Approximate values from a learned model for materials that may not exist.

Q: What does ML-r²SCAN give for LaSbS3 (Pna21)?
A: The formation energy is -1.39 eV atom⁻¹.

Q: What does ML-r²SCAN give for calcium sulfoaluminate (Ca4Al6O12(SO4)) (I-43m)?
A: The formation energy is -3.14 eV atom⁻¹.

Task: estimate the ML-r²SCAN result for Lu3Mn2Be3Nb2N8 (P-3m1).
Answer: formation energy -1.32 eV atom⁻¹

Task: estimate the ML-r²SCAN result for Ca5La4Y3Si13 (Pmm2).
Answer: formation energy -0.72 eV atom⁻¹